Estimates from a network trained on simulations for real and hypothetical materials (not first-principles results):

| compound | space group | system | theory | remark | result |
|---|---|---|---|---|---|
| YAl0.5In0.5O3/K0.5Ag0.5NbO3 on LaAl0.75In0.25O3(001) | - | - | an ML model of a dielectric-dependent hybrid + SOC | this method failed a lab check | valence-band edge of the first layer above that of the second layer -0.90 eV |
| BaNb/ZrO2 gate stack | - | - | ML-r2SCAN | a learned potential made the glass; this method failed a lab check | effective work function of the metal on the dielectric 3.53 eV |
| Rh3Sc7 | P6_3mc, No. 186 | Rh–Sc antisite pair, charge: 0 | ML-r2SCAN | - | formation energy of a close antisite pair 2.42 eV |
| ZnTe/HgxCd1−xS (x = 0.625) (substrate: Zn0.5625Cd0.4375Se(001)) | - | - | ML-HSE06 + SOC | this method failed a lab check | conduction-band edge of the second layer above that of the first layer -1.58 eV |
| AgSc2SbO5 | Pnma, No. 62 | - | ML-r2SCAN | - | electronic dielectric constant 5.45 |
| SrSiO2(OH)2 | Cc | - | ML-r2SCAN | - | formation energy from the elements -2.45 eV atom⁻¹ |
| Pd2AgS4 (2L) | - | - | ML-r2SCAN+rVV10 | this method failed a lab check | W_sep 0.494 J/m2 |
| ZnPt3Ca2 | R-3m, No. 166 | - | ML-r2SCAN | - | bulk modulus K 123 GPa |
| stannite CdCu2GeTe4 (001) | - | - | ML-r2SCAN | - | DFT-r2SCAN adsorption energy of atomic sulfur 0.76 eV |
| YLa3O6 | R-3, No. 148 | point defect Br_{O} | ML-r2SCAN with HSE06 band edges | further charges may be stable | acceptor level (−/0) above E_v 5.10 eV |
| Cu2HgSiSe2S2 | C2 | Al on Si's site | ML-r2SCAN with HSE06 band edges | further charges may be stable | acceptor level (−/0) above E_v 0.05 eV |
| In2LaTe4 (0001) | R-3m, No. 166 | - | ML-RPBE | - | DFT-RPBE adsorption energy E_ads of C 4.72 eV |